Q: What does ML-HSE06 hybrid DFT give for Li₇Cd₅GaGe₃O₁₆ (P1)?
A: The estimated band gap is 3.55 eV.

Q: What does ML-r2SCAN meta-GGA give for intermetallic MgCu₅Al₇ (Imm2)?
A: The energy of formation is -0.16 eV/atom.